| Crystal | Space group | Functional | Result |
|---|---|---|---|
| Sr2Y3Ti3O13 | C2/c | ML-HSE06 | estimated energy gap 1.4 eV |
| rhombohedral ScZn17Al intermetallic | R3m, rhombohedral | ML-r2SCAN | formation energy -0.1 eV per atom |